{"formula": "amorphous Ti50Sc38Si12 oxide", "xc": "ML-r²SCAN", "remark": "a learned potential made the glass", "static dielectric constant": 21.2}
{"formula": "amorphous Ca0.63Ti0.37O1.37", "xc": "ML-r2SCAN with HSE06's shift", "remark": "a learned potential made the glass; this method failed a lab check", "predicted Tauc gap [eV]": 4.77}
{"formula": "IrCu5Al6", "sg": "Immm", "xc": "ML-r²SCAN", "plasma frequency [eV]": 5.18}
{"formula": "amorphous SiO2/HfO2 with a mixed-oxide dipole layer (75% Al, 25% Ti)", "xc": "ML-r²SCAN", "remark": "a learned potential made the glass; this method failed a lab check; the HfO2 is largely crystalline", "threshold shift [V]": 0.170}
{"formula": "RhIrP", "sg": "Pnma, orthorhombic", "xc": "ML-r²SCAN", "remark": "without LO-TO splitting", "highest zone-center phonon frequency [cm⁻¹]": 408}
{"formula": "tetragonal HfO2(101)/trigonal SrZn2P2(0001) interface, lattice match 2", "xc": "ML-r2SCAN+rVV10 with HSE06 band edges", "valence offset (film less substrate) [eV]": -3.72}
{"formula": "Sr2FeUO6", "sg": "P213, cubic", "xc": "ML-r2SCAN+U", "remark": "without LO-TO splitting", "highest zone-center phonon frequency [cm⁻¹]": 746}
{"formula": "Fe2NiSi", "sg": "Fm-3m, cubic", "case": "neutral Fe monovacancy, Fe-rich", "xc": "ML-r²SCAN", "formation energy [eV]": 0.38}